Estimated by a model fitted to DFT

According to surrogate r2SCAN+rVV10, the Ti2N(101)–Sn(100) interface (remark: this method has passed no lab check, and failed one on pairs that react) has a work of separation of 2.51 J/m². At the surrogate r2SCAN+rVV10 level, the HoRh(111)/V2AlC(0001) interface shows a work of separation of 4.31 J/m². At the surrogate r2SCAN+rVV10 level, the Hf2Te(001)/Sm(0001) interface shows a work of separation of 1.81 J/m². At the surrogate r2SCAN+rVV10 level, the AlB2-type YSi2(10-10)/bcc W(110) interface shows a work of separation of 3.84 J/m². According to surrogate r2SCAN+rVV10, the PtS(112)/LiCl(100) interface has a work of separation of 0.45 J/m². According to surrogate r2SCAN+rVV10, the K(111)/NbTe2(20-1) interface has a work of separation of 0.94 J/m². At the surrogate r2SCAN+rVV10 level, the cubic CdS(110)/Cu2ZnSiTe4(110) interface shows a work of separation of 0.71 J/m². At the surrogate r2SCAN+rVV10 level, P63/mmc Ti(10-10) on Cmcm LaRh(010) shows a work of separation of 2.65 J/m². At the surrogate r2SCAN+rVV10 level, the SnO2(101)–In(101) interface (remark: this method failed a lab check: a work of adhesion's change between two substrates) shows a work of separation of 1.35 J/m². According to surrogate r2SCAN+rVV10, the Ti2GaN(0001)/Li2O(111) interface (remark: this method failed a lab check: work of separation) has a work of separation of 0.77 J/m². At the surrogate r2SCAN+rVV10 level, the NiSb(0001)/Rh(100) interface shows a work of separation of 4.22 J/m². According to surrogate r2SCAN+rVV10, P63/mmc Ti2GaC(0001) on Im-3m Ta(110) has a work of separation of 4.85 J/m². According to surrogate r2SCAN+rVV10, Ag(111) on Mo2N(100) (anti-anatase structure) (remark: this method has passed no lab check, and failed one on pairs that react) has a work of separation of 2.25 J/m². At the surrogate r2SCAN+rVV10 level, the Nb3B4(001)/cubic C(100) interface (remark: this method failed a lab check: work of separation) shows a work of separation of 4.23 J/m². At the surrogate r2SCAN+rVV10 level, the Sn(101)/AgScSe2(0001) interface (remark: this method failed a lab check: work of separation) shows a work of separation of 1.12 J/m². At the surrogate r2SCAN+rVV10 level, the CoPt(101)/Nb5B6(010) interface shows a work of separation of 4.7 J/m².